| Compound | Symmetry | Theory | Remark | Result |
|---|---|---|---|---|
| ML MoSSe (S side down)/ZrSiSe interface | - | ML-r²SCAN+rVV10 | - | unrelaxed work of separation 0.30 J/m² |
| Sc6CrO12 | R-3 | ML-r²SCAN | - | hole mass 3.05 m_e |
| cubic BaPdSe | #198 | ML-r²SCAN and r²SCAN+rVV10 | - | electronic permittivity 10.2 |
| amorphous Ti46Si40Al14 oxide | - | ML-r²SCAN with HSE06's shift | a learned potential made the glass; this method failed a lab check | predicted Tauc gap 4.42 eV |